Estimated by a model fitted to DFT

We ran ML-estimated r2SCAN+rVV10 on a film of SrMg(111) on ScAl3(111) and found that its work of interfacial separation is 1.9 J m-2. We ran ML-estimated r2SCAN+rVV10 on Pm-3m YZn(110) on F-43m GaSb(110) (remark: this method failed a lab check: work of separation) and found that its work of interfacial separation is 1.89 J m-2. When a film of Cu(111) on SiO2(101) [P4_12_12] is calculated with ML-estimated r2SCAN+rVV10 (remark: this method failed a lab check: work of separation), the work of interfacial separation is 1.71 J m-2. We ran ML-estimated r2SCAN+rVV10 on P63/mmc Ta2AlC(0001) on Fm-3m Cs2GeF6(111) (remark: this method failed a lab check: work of separation) and found that its work of interfacial separation is 0.46 J m-2. We ran ML-estimated r2SCAN+rVV10 on a film of Zr2Si(101) on GaP(100) (remark: this method failed a lab check: work of separation) and found that its work of interfacial separation is 3.06 J m-2. When Pm-3m TmIn3(100) on Pnma TiSi(001) is calculated with ML-estimated r2SCAN+rVV10, the work of interfacial separation is 2.18 J m-2. When a film of Cu2SnTe3(010) on NbSi2(0001) is calculated with ML-estimated r2SCAN+rVV10, the work of interfacial separation is 1.56 J m-2. When a film of NiB(010) on Ba2PCl(10-14) is calculated with ML-estimated r2SCAN+rVV10 (remark: this method failed a lab check: work of separation), the work of interfacial separation is 1.15 J m-2. When I-42m Cu2CdGeTe4(110) on Fm-3m NdN(100) is calculated with ML-estimated r2SCAN+rVV10, the work of interfacial separation is 1 J m-2. We ran ML-estimated r2SCAN+rVV10 on a film of AlTi4N3(0001) on TiGe2(010) and found that its work of interfacial separation is 4.26 J m-2. When a film of Sn(100) on Sb2Te3(0001) is calculated with ML-estimated r2SCAN+rVV10 (remark: this method failed a lab check: work of separation), the work of interfacial separation is 0.39 J m-2. When La(111) on top of Nb2O5(110) is calculated with ML-estimated r2SCAN+rVV10 (remark: this method failed a lab check: a work of adhesion's change between two substrates), the work of separation (WoS) is 2.88 J m-2.